README: all listed values are machine-learned estimates of what the stated method would give and should not be cited as calculations or measurements. Some random noise has been added.

Based on ML-HSE06, the binding energy (positive if they attract) (between neutral defects) for C on Ga's site next to interstitial Al in zinc-blende GaP (F-43m) is estimated at 2.5 eV.
Estimated relaxed work of separation for In(101) on YF3(111) (β-YF3 type) with 5.0 atoms of H per square nanometre trapped beneath the film (remark: this method failed a lab check: a work of adhesion's change between two substrates) (ML-r²SCAN+rVV10): about 0.5 J m⁻².
The ML-r²SCAN result for the segregation energy per dopant atom of substitutional N on the Si site located at the Si(100)/HfN boundary (remark: an idealized interface) is -1.6 eV.
ML-r²SCAN segregation energy (best interface site versus semiconductor bulk, negative values favour pile-up) for B on the Ge sublattice at the buried interface of amorphous Zr0.8Sc0.2O1.9-covered Ge(100) (remark: an idealized interface; a learned potential made the glass): -1.7 eV.
Note that the ML-HSE06 binding energy (positive if they attract) (between neutral defects) for Si on Ge's site next to interstitial C in diamond-cubic Ge (Fd-3m) is 0.5 eV.
Our ML-r²SCAN estimate of the dopant segregation energy for one Nb atom in an interstitial position sitting between the Pd film and the Si(100) surface (remark: an idealized interface) is about -1.92 eV.
We consider an overlayer of Cu(001) on TiO2-ended BaTiO3(001) (cubic perovskite type) with H at 1/3 monolayer coverage at the buried interface (remark: this method failed a lab check: a work of adhesion's change between two substrates), for which the ML-r²SCAN+rVV10 work of separation (relaxed, with the impurity staying on whichever surface gives the lower energy) is 1.1 J m⁻².
Question: For a vacancy of Te next to interstitial C in ZnTe (F-43m), what is the pairing energy (neutral defects, energy released on pairing) in ML-HSE06? Answer: 3.9 eV.
We consider substitutional In on the Si site at the interface between Zr5Ge3 and SiGe(110) (remark: an idealized interface), for which the ML-r²SCAN segregation energy (minimum dopant energy over interface sites minus its energy within the semiconductor) is about -0.97 eV.
The ML-r²SCAN segregation energy for Se substituting for Si sitting between the amorphous SiO1.22N0.52 film and the Si(100) surface (remark: an idealized interface; a learned potential made the glass) is -0.6 eV.
The table lists the ML-r²SCAN segregation energy (energy change on moving the dopant from inside the semiconductor to its most stable interface site) for one P atom in place of a host Si atom at the interface that Si(111) forms with LaH2 (remark: an idealized interface) as -0.47 eV.
In the ML-r²SCAN description of Ti-ended Ti5Si3(0001) (Mn5Si3 type) coated with Ta(110), with 0.33 ML of Cr at the boundary (remark: not checked against measurements), the work of adhesion (energy per area to part the interface into relaxed surfaces, leaving the impurity where the energy is lower) is 3.7 J m⁻².
The ML-HSE06 prediction for the interstitial trapping energy of an extra C atom between lattice sites bound to a cluster of three Be substituted next to a vacancy in elemental silicon-I (remark: all defects neutral) is 3.9 eV.
